Values estimated by a neural network:

At the ML-DFT-r2SCAN level, Ag₂Hf₃OCl₁₂ (R3̄m, No. 166) (absolute temperature 300 K) shows a median free path of the heat carriers of 11.3 nm.
According to ML-DFT-HSE06, PbPdP (Cmcm, No. 63) has a volume of 21.8 Å3/atom.
At the ML-r²SCAN+U level, Be₂SiO₄ (Pnma, No. 62) (absolute temperature 300 K) shows a percent of heat-carrying phonon scattering due to four-phonon processes of 2.40.
According to ML-r²SCAN+rVV10 shifted to the HSE06 gap, C18H8As4O2 (P3m1) has an optical birefringence at 589 nm of 0.29.
At the ML-DFT-r2SCAN level, Ir₂PdZn₈ (Immm, No. 71) shows a real part of the relative permittivity at 633 nm of -5.8.
According to ML-r²SCAN+rVV10, Cs₄HgCl₆ (P4/mnc, No. 128) has a C66 of 9.1 GPa.
According to ML-DFT-r2SCAN, PrAuF6 (I4/m) (remark: 4f levels left out) has a predicted minimum direct band gap of 2.80 eV.
At the ML-DFT-r2SCAN level, HfGaCu₇Mo₇O₂ (I4/mmm, No. 139) shows a ρλ of 18.3 ×10⁻¹⁶ Ω m².